Within ML-r2SCAN meta-GGA, La2PdPt4Sn3 (P-4m2) is found to have a Drude plasma energy ħΩ_p of 3.87 eV.

Within ML-r2SCAN meta-GGA, RbBPO4F (P-1) is found to have an effective mass of holes of 16.2 m_e.

LaSmAgSbO6 (P21212) was studied in ML-r²SCAN and HSE06, where its static k value equals 16.6.

Within ML-r²SCAN+rVV10, W(110) on scheelite-structured CaWO4(112) (remark: this method failed a lab check) is found to have an interface separation energy of 1.21 J m⁻².

Within ML-r2SCAN meta-GGA, Sr3Cd2Ge4As7P(1-10) (P1) is found to have a surface energy per unit area of 0.56 J m⁻².

cubic FeNi3(110) on top of MgAgAs-type HoAuSn(100) was studied in ML-r²SCAN+rVV10 with HSE06 band edges (remark: this method failed a lab check; 4f levels left out), where its electron Schottky barrier equals 0.16 eV.

KFeSi4O10 (P21212) was studied in ML-r²SCAN+U, where its electron band mass equals 44 m_e.

Within ML-r²SCAN+rVV10 with HSE06 band edges, Cd(0001) on olivine-structured BeAl2O4(101) is found to have an electron Schottky barrier of 4.30 eV.